Surrogate-model predictions

[ML-predicted hybrid DFT (HSE06)] molybdenite (MoS2) (P6_3/mmc, No. 194), Ta_Mo-Mn_Mo associate: complex binding energy (energy released on pairing) for neutral pair from neutral constituents = 0.75 eV
[ML-predicted hybrid DFT (HSE06)] monoclinic HfO2 (P2_1/c, No. 14), Na_i-Li_i associate: complex binding energy (energy released on pairing) for neutral pair from neutral constituents = 0.74 eV
[estimated hybrid DFT (HSE06)] zinc-blende SiGe (F-43m), As on Ge's site next to B on Ge's site, an ordered alloy: complex binding energy (energy released on pairing) for (As_Ge-B_Ge)⁰ from As_Ge⁺¹ + B_Ge⁻¹ = 0.24 eV
[estimated hybrid DFT (HSE06)] 4H-SiC, N_i-Cu_i associate: complex binding energy (energy released on pairing) for EF at the CBM = 0.86 eV
[ML-estimated hybrid DFT (HSE06)] MgO (Fm-3m), Lu on Mg's site next to Ti on Mg's site: complex binding energy (energy released on pairing) for (Lu_Mg-Ti_Mg)⁺² from Lu_Mg⁺¹ + Ti_Mg⁺¹ = -0.37 eV
[surrogate hybrid DFT (HSE06)] rutile GeO2, Ga_Ge-C_Ge associate: complex binding energy (energy released on pairing) for EF at midgap = 0.21 eV
[surrogate hybrid DFT (HSE06)] low quartz (SiO2), Na_i-Y_Si associate: complex binding energy (energy released on pairing) for (Y_Si-Na_i)⁻² from Y_Si⁻¹ + Na_i⁻¹ = 0.2 eV
[ML-hybrid DFT (HSE06)] A-La2O3, K_i-H_i associate: complex binding energy (energy released on pairing) for (H_i-K_i)⁺² from H_i⁺¹ + K_i⁺¹ = 0.05 eV
[ML-predicted hybrid DFT (HSE06)] β-Ga2O3 (C2/m), C on O's site next to a vacancy of Ga: complex binding energy (energy released on pairing) for neutral pair from neutral constituents = 5.95 eV
[estimated hybrid DFT (HSE06)] monoclinic ZrO2 (P21/c), In on Zr's site next to interstitial Be: complex binding energy (energy released on pairing) for (In_Zr-Be_i)⁺² from In_Zr⁰ + Be_i⁺² = 0.34 eV
[surrogate hybrid DFT (HSE06)] fluorite CaF2, Nb_Ca-Ga_Ca associate: complex binding energy (energy released on pairing) for neutral pair from neutral constituents = 1.39 eV
[ML-estimated hybrid DFT (HSE06)] InGaZnO4 (P2/m, No. 10), Ta_In-La_In associate, long-range-ordered alloy: complex binding energy (energy released on pairing) for EF at the CBM = 0.19 eV